ML-HSE06 hybrid DFT gives La2TiAl4VGeS10 (P-1, no. 2) a predicted band gap of 1.46 eV.
ML-GW (G₀W₀@HSE06) predicts that Cr4Ge4NO2F27 (Pm, no. 6) has a predicted band gap of 5.53 eV.
ML-DD-r2SCANH with spin-orbit coupling predicts that CaLa2MoO6 (P21/c, no. 14) has a predicted band gap of 2.19 eV.
ML-HSE06 hybrid DFT gives TlSc3Se5 (P21/m, no. 11) a predicted band gap of 1.73 eV.
ML-HSE06 hybrid DFT predicts that GeBi3Pt3WO13 (Cmcm) has a predicted band gap of 0.00 eV.
ML-HSE06 hybrid DFT gives K2MgGeTe4 (I-42m, no. 121) a predicted band gap of 1.35 eV.
ML-DD-r2SCANH with spin-orbit coupling gives Li2SrGaSe4 (I41/acd) a predicted band gap of 1.73 eV.
ML-HSE06 hybrid DFT predicts that NaIn2I3 (P-62c, no. 190) has a predicted band gap of 2.13 eV.
ML-HSE06 hybrid DFT predicts that Y12Sb3Te3As2Se4 (P63mc, no. 186) has a predicted band gap of 0.00 eV.
ML-HSE06 hybrid DFT predicts that NaSc3S4 (P63mc, no. 186) has a predicted band gap of 0.00 eV.
ML-HSE06 hybrid DFT predicts that Mn6WS2O15 (Cc) has a predicted band gap of 3.69 eV.
ML-HSE06 with spin-orbit coupling gives Ge2Bi2Sb10S7 (P-3m1) a predicted band gap of 0.00 eV.
ML-HSE06 hybrid DFT predicts that Na3Sr2Br7 (I4/mmm, no. 139) has a predicted band gap of 5.19 eV.
ML-HSE06 hybrid DFT gives MgIrCl3F3 (Pmmm) a predicted band gap of 0.96 eV.
ML-HSE06 hybrid DFT gives K3Nb5O15 (P4/mbm, no. 127) a predicted band gap of 1.94 eV.
ML-HSE06 hybrid DFT predicts that Ba8LiY4V9O30 (P3m1, no. 156) has a predicted band gap of 1.80 eV.
ML-HSE06 hybrid DFT predicts that La2BeO4 (Pna21, no. 33) has a predicted band gap of 5.38 eV.
ML-HSE06 hybrid DFT predicts that TiSn3O8 (P-3m1, no. 164) has a predicted band gap of 3.71 eV.
ML-HSE06 hybrid DFT gives Nd5Ga3 (I4/mcm, no. 140) (remark: 4f levels left out) a predicted band gap of 0.00 eV.
ML-DD-r2SCANH with spin-orbit coupling gives K3AgTe2 (R-3c, no. 167) a predicted band gap of 3.75 eV.
ML-HSE06 hybrid DFT predicts that Ba6Rh2PBr3 (C2/m, no. 12) has a predicted band gap of 1.49 eV.
ML-HSE06+D3 gives K2NiP2 (Cmcm, no. 63) a predicted band gap of 1.66 eV.
ML-HSE06 hybrid DFT gives CsRa2Ta3O10 (P4/mmm, no. 123) a predicted band gap of 3.31 eV.
ML-GW (G₀W₀@r2SCAN) gives B2Te5 (P-4c2, no. 116) a predicted band gap of 1.36 eV.